A machine-learned model estimated all of the following values to approximate the stated functional; they are not calculations or measurements. Some random noise has been added.

For a C-on-O substitution adjacent to a N-on-O substitution in B4 OZn, ML-estimated hybrid DFT (HSE06) gives the binding energy of the complex (isolated defects minus complex) for neutral pair from neutral constituents as about 0.38 eV.
ML-estimated r2SCAN+rVV10 predicts the interfacial work of separation (both surfaces relaxed, impurity retained by the one that binds it more strongly) for an interface holding O at a coverage of 0.57 ML between Pt(111) and O-terminated PtCoO<sub>2</sub>(0001) (delafossite type) (remark: this method has passed no lab check, and failed one on pairs that react) to be 0.7 J m⁻².
The ML-estimated DFT (r2SCAN) prediction for the best-site segregation energy (interface minus semiconductor interior) of the WGe<sub>2</sub> (MoSi2 type)/Si(001) heterointerface hosting the Ta interstitial (remark: an idealized interface) is -2.0 eV.
Next is the selenium–vacancy complex (SeO–VAl) in alpha-Al2O3 (R-3c), where ML-estimated hybrid DFT (HSE06) puts the binding energy (positive if they attract) (between neutral defects) at about 4.47 eV.
For the interface segregation energy for N at a site normally held by Si at the plane of contact between ErZn<sub>12</sub> and SiGe(110) (remark: an idealized interface), the ML-estimated DFT (r2SCAN) value is -2.23 eV.
